Within ML-r²SCAN+rVV10, monolayer TiS3 in contact with Ru (10-11) is found to have a Wad (unrelaxed) of 4.17 J/m2.
InPd3Sr2Ge4 in P-4m2, tetragonal was studied in ML-r²SCAN, where its plasma frequency ωp equals 4.76 eV.